Estimates from a network trained on simulations for known or invented materials.

With ML-r2SCAN+U, we obtain for Bi2 Hf1 Mn1 O6 (space group R3, rhombohedral) a hole mass of 5.3 m_0.
With ML-r2SCAN+U, we obtain for Al1 As1 Cr1 O6 (space group P4₂nm, tetragonal) a hole mass of 2.27 m_0.
With ML-r2SCAN+rVV10, we obtain for Cl1 N1 Th1 (space group P4/nmm, tetragonal) a hole mass of 1.23 m_0.
With ML-DFT (r2SCAN), we obtain for Ca1 Li2 S4 Zr1 (space group P2/m, monoclinic) a hole mass of 0.85 m_0.
Calculations on Hf5TeWN8 (space group P4) with ML-DFT (r2SCAN) yield a hole mass of 0.74 m_0.
With ML-DFT (r2SCAN), we obtain for Mo1 O12 P2 Ti2 (space group Pbcn, orthorhombic) a hole mass of 6.2 m_0.
With ML-DFT (r2SCAN), we obtain for Be2 H1 N1 (space group I4₁/amd, tetragonal) a hole mass of 1.14 m_0.
With ML-DFT (r2SCAN), we obtain for Eu1 In6 O16 Sr2 Ta1 (space group I4mm, tetragonal) a hole mass of 3.05 m_0.
With ML-r2SCAN+U, we obtain for CaAs2(Sb2O7)2 (space group P-1) a hole mass of 4.5 m_0.
Calculations on Ga4SnO7 (space group Pc) with ML-r2SCAN+rVV10 yield a hole mass of 3.9 m_0.
With ML-r2SCAN+rVV10, we obtain for Fe3RuS8 (space group P2/m) a hole mass of 1.26 m_0.
With ML-DFT (r2SCAN), we obtain for H8 Mg2 Ni1 Ra1 (space group P3̄m1, trigonal) a hole mass of 0.75 m_0.
Calculations on C₁₁H₁₄BrNO₃Te (space group P1̄, triclinic) with ML-r2SCAN+rVV10 yield a hole mass of 6.2 m_0.
Calculations on F8 Ir1 Li2 Ra1 (space group P2/m, monoclinic) with ML-DFT (r2SCAN) yield a hole mass of 13.8 m_0.
Calculations on O5 Rb6 Zr1 (space group I4mm, tetragonal) with ML-DFT (r2SCAN) yield a hole mass of 4.0 m_0.
With ML-r2SCAN+rVV10, we obtain for F4 K2 Mo1 O2 (space group Cm, monoclinic) a hole mass of 10.3 m_0.
With ML-DFT (r2SCAN), we obtain for F19 Hf1 Na3 Sn2 Sr2 (space group Cm, monoclinic) a hole mass of 20.5 m_0.
Calculations on Cl6 In2 Na1 Y1 (space group R3̄, rhombohedral) with ML-r2SCAN+rVV10 yield a hole mass of 2.60 m_0.
Calculations on KNa(BH4)2 (space group P3m1) with ML-DFT (r2SCAN) yield a hole mass of 5.2 m_0.
Calculations on AgCO2N3 (space group Pbcm) with ML-DFT (r2SCAN) yield a hole mass of 3.4 m_0.
With ML-r2SCAN+U, we obtain for Ag1 Ba1 O5 Pu1 (space group R3c, rhombohedral) a hole mass of 5.4 m_0.
With ML-r2SCAN+rVV10, we obtain for F2 O6 P2 Sb1 (space group P3̄, trigonal) a hole mass of 10.3 m_0.
With ML-DFT (r2SCAN), we obtain for GaHC₂O₃ (space group P2₁/c, monoclinic) a hole mass of 3.7 m_0.
With ML-r2SCAN+rVV10, we obtain for B6 Ge4 O19 Pb1 (space group P6₃, hexagonal) a hole mass of 9.1 m_0.
Calculations on Ba9 I1 O3 Te10 (space group P1̄, triclinic) with ML-r2SCAN+rVV10 yield a hole mass of 1.93 m_0.
Calculations on Ba2 K1 O11 Pa1 Ti3 (space group R3̄m, rhombohedral) with ML-DFT (r2SCAN) yield a hole mass of 2.25 m_0.
Calculations on Ge1 O1 (space group P2₁2₁2₁, orthorhombic) with ML-DFT (r2SCAN) yield a hole mass of 0.74 m_0.
With ML-DFT (r2SCAN), we obtain for Hf1 N2 O1 Th1 (space group I4mm, tetragonal) a hole mass of 0.71 m_0.
With ML-r2SCAN+rVV10, we obtain for H1 K2 P1 (space group Pnma, orthorhombic) a hole mass of 3.18 m_0.
Calculations on H1 O4 Pb1 Sc1 (space group P1̄, triclinic) with ML-DFT (r2SCAN) yield a hole mass of 3.19 m_0.
With ML-r2SCAN+rVV10, averaged at 300 K, we obtain for Ag3 Na1 S4 Ti1 (space group P4̄3m, cubic) an avg. mh* of 0.86 m_0.
Calculations on Cd1 Te5 Zn4 (space group I4̄m2, tetragonal) with ML-r2SCAN+rVV10 yield a hole mass of 0.57 m_0.